Approximate values: calculated results with some random noise added.

Evaluating the ΔE_seg (bulk reference) for sample 13 of the Si/amorphous Ti0.50Si0.50 junction with Si replaced by Se at site 1 of the film (neighbour shell of 3 Ti and 3 Si) with approximate HSE06+SOC gives -2.7 eV.
Here the ΔΦ_Bn for the Se impurity with 1 titanium and 7 silicon neighbours in a cavity of the amorphous Ti0.50Si0.50 overlayer contacting the Si substrate (site 1 of wide sample 6) is given by approximate HSE06+SOC as -0.1 eV.
According to approximate r2SCAN meta-GGA, the relative energy of the most stable configuration found at 3.73 Å separation (q = -1, closest pair set to zero) for the fluorine-strontium pair (F_O–Sr_Hf) in monoclinic HfO2 (#14) equals 0.87 eV.
For the MoSe2/BiTeCl vdW heterojunction, the approximate r2SCAN+rVV10 with HSE06 band edges conduction band offset (MoSe2 relative to BiTeCl) is about 1.98 eV.
For the highest TS energy among impurity hops of Ca migration by the vacancy mechanism in InP (F-43m, zinc-blende, on In's site, paired with a vacancy of In, charge -4) (remark: The guest and the vacancy have formal charges of one sign, so they may repel, and be kept together only by the definition), approximate r2SCAN meta-GGA yields about 0.1 eV.
Q: What is the approximate HSE06 hybrid DFT trap level E_t − E_v (0/1-) for the chlorine-vacancy pair (Cl_S–V_Mo) in 2H-MoS2? A: about 0.3 eV.
Within approximate HSE06 hybrid DFT, the E_b (C_Al¹⁺ + V_Al³⁻ → (C_Al-V_Al)²⁻, energy released on pairing) for C on Al's site next to a vacancy of Al in α-Al2O3 (R-3c) (remark: v_Al can rearrange into a lower defect) comes to 2.4 eV.
Method: approximate r2SCAN+rVV10 with HSE06 band edges; property: conduction band offset (antimonene relative to PtTe2); structure: the antimonene/PtTe2 vdW heterojunction; value: about 0.5 eV.
Here the E(solute at interface) − E(solute in bulk GaN) for B in place of Al or Ga at the interface of Al0.25Ga0.75N on GaN(0001) (2.85×10¹⁴ per cm²) is given by approximate HSE06 hybrid DFT as -0.05 eV.
In the approximate r2SCAN+rVV10 with HSE06 band edges description of the CaI2/MoO3 vdW heterojunction, the conduction band offset (CaI2 relative to MoO3) is 4.2 eV.
For reference, the approximate HSE06 hybrid DFT E_b (neutral pair from neutral constituents, energy released on pairing) for the arsenic-arsenic pair (As_B–As_B) in cubic BAs (#216) is 0.6 eV.
As for a substitutional Sc impurity (Al or Ga site) at the AlAs/GaAs(001) interface (0.78×10¹⁴/cm²), the E(solute at interface) − E(solute in bulk AlAs) with approximate r2SCAN meta-GGA comes out at 0.1 eV.
We consider Be in place of Ge or Si at the interface of Si0.5Ge0.5 on Si(001) (0.84×10¹⁴ per cm²) (remark: the alloy is an ordered stand-in), for which the approximate r2SCAN meta-GGA interfacial segregation energy (Si bulk reference) is about -0.6 eV.
According to approximate r2SCAN meta-GGA, the trap level E_t − E_v (1-/2-) for Mg on Si's site next to a vacancy of N in β-Si3N4 (P63/m) equals 3.88 eV.
